Rough figures, taken from calculations and perturbed at random

| formula | symmetry | case | theory | remark | result |
|---|---|---|---|---|---|
| InP | F-43m | O migration by the interstitial mechanism, zinc-blende, charge 0 | approximate r²SCAN | - | migration barrier (in all three dimensions) 2.15 eV |
| sinoite (Si2N2O) | - | fluorine-for-oxygen substitution complexed with an oxygen-site vacancy (F_{O}–V_{O}) | approximate HSE06 | - | transition level above valence band (-1/-2) 6.28 eV |
| 4H-SiC | - | interstitial nitrogen complexed with interstitial oxygen (N_{i}–O_{i}) | approximate HSE06 | N_i–O_i can rearrange into a lower defect; N_i can rearrange into a lower defect | binding energy (positive if they attract) (Fermi level at the valence band's top) 2.23 eV |
| rhombohedral LaAlO3 | R-3c | Mg on Al's site next to Sr on La's site | approximate HSE06 | the host may rearrange around Mg_Al–Sr_La(+1) | transition level above valence band (+1/0) 0.37 eV |